These notes report only estimates from a machine-learned model of what the named methods would give, not calculations or measurements. Some random noise has been added.

With surrogate r2SCAN+rVV10, the relaxed film-substrate work of separation for the TiN(001)/zinc blende-type SiC(110) interface after the addition of an amount of Ti equivalent to 1/3 ML (remark: this method failed its lab check) is about 3.01 J/m2.
Applied to Sb(0001) on Ta-ended ε-Fe2N-type Ta2N(0001) with B impurities at 5.5e14 cm⁻² trapped beneath the film (remark: this method has passed no lab check, and failed one on pairs that react), surrogate r2SCAN+rVV10 gives the separation energy per unit area (after relaxation, impurity kept on the side that minimizes the energy) as about 2.1 J/m2.
Note on TiAl(101) in contact with CrB-type TaB(111) across an interface containing 12.3 atoms/nm² of H (remark: not checked against measurements): relaxed interfacial work of separation with surrogate r2SCAN is about 2.1 J/m².
System: the interface between RuAl(110) and HfO2(111) (baddeleyite structure) containing 6.2e14 atoms/cm² of B (remark: not checked against measurements); functional: surrogate r2SCAN; work of separation (relaxed, with the impurity staying on whichever surface gives the lower energy): 1.48 J/m².
